CaGa2S4 (Fddd, No. 70), Ho replacing Ca
functional: ML-r2SCAN with HSE06 band edges
remark: further charges may be stable; 4f levels left out
transition level above valence band (+1/0): 3.41 eV

Ge0.90625Si0.09375/GaP0.375As0.625, strained to Si0.34375Ge0.65625 (001)
functional: ML-HSE06 with spin–orbit coupling
remark: this method failed a lab check
hole barrier from the first layer into the second: 0.67 eV